Estimated by a model fitted to DFT

4H-SiC, nearest-neighbour configuration of one Mn atom in an interstitial position and Mo on the C sublattice by ML-HSE06 (remark: shallow levels aren't counted) → +4/+3 level relative to the VBM 0.21 eV
monoclinic ZrO2 (space group P21/c), complex of a hydrogen interstitial and a Zr_i interstitial by ML-estimated HSE06 (remark: shallow levels aren't counted) → ε(0/-1) referenced to the valence band edge 4.8 eV
α-Al2O3 (space group R-3c), nearest-neighbour pair of one C atom in an interstitial position and a single Zn atom replacing Al by ML-predicted HSE06 (remark: shallow levels aren't counted) → position of the 0/-1 level above the VBM 4.44 eV
bixbyite In2O3, zirconium atom occupying an indium site next to an iron interstitial by estimated HSE06 (remark: shallow levels aren't counted) → E(+3/+2) − E_VBM 1.56 eV
rutile GeO2, single Al atom replacing Ge and a single Te atom replacing O side by side by ML-estimated HSE06 → charge-neutral pair binding energy 1.77 eV
wurtzite GaN (space group P63mc), Lu on Ga's site next to interstitial N by ML-HSE06 → binding energy associated with Lu_Ga(0) + N_i(+1) → Lu_Ga–N_i(+1) 0.08 eV
monoclinic HfO2, substitutional W on the Hf site directly beside Na on the Hf sublattice by estimated HSE06 → pair binding energy for a Fermi level at the host's own trapped hole's level -0.32 eV
quartz (SiO2) (space group P3221), nearest-neighbour configuration of S substituting for O and F at an interstitial site by estimated HSE06 (remark: shallow levels aren't counted) → CBM-referenced depth of ε(+1/0) 4.98 eV
β-Ga2O3, Sn_Ga substitutional defect immediately neighbouring one Na atom in an interstitial position by surrogate HSE06 (remark: shallow levels aren't counted) → thermodynamic +2/0 level above the valence band 4.13 eV
zinc-blende GaAs, N interstitial adjacent to substitutional Mg on the Ga site by estimated HSE06 → pair binding energy for a Fermi level at the valence band's top 0.79 eV
h-BN (space group P63/mmc), Si_B substitutional defect paired with one Ge atom in place of a host B atom at nearest-neighbour distance by ML-HSE06 → defect-pair binding energy for Ge_B(0) + Si_B(0) → Ge_B–Si_B(0) 1.41 eV
rock-salt MgO, nearest-neighbor pair of Lu substituting for Mg and I replacing an O atom by estimated HSE06 → complex binding energy, I_O(+2) + Lu_Mg(+1) → I_O–Lu_Mg(+3) -0.75 eV
silicon, nearest-neighbour pair of one Se atom in place of a host Si atom and the Li interstitial by ML-predicted HSE06 → reaction energy gain for Se_Si(+1) + Li_i(+1) → Se_Si–Li_i(+2) -0.23 eV
diamond, interstitially diffusing S in charge state +1 by ML-estimated r2SCAN → activation energy for migration 2.25 eV
germanium, Sb_Ge substitutional defect directly beside an interstitial C atom by estimated HSE06 → binding energy with the Fermi level at mid-gap 0.24 eV